Estimates for ideal, clean interfaces

crystal  functional  remark  ideal work of separation (W$_{sep}$) [J m-2]
orthorhombic AuSn$_{4}$(001)/hexagonal perovskite Ba$_{5}$Ta$_{4}$O$_{15}$(0001) interface  ML-estimated r2SCAN+rVV10  this method failed a lab check: work of separation  0.5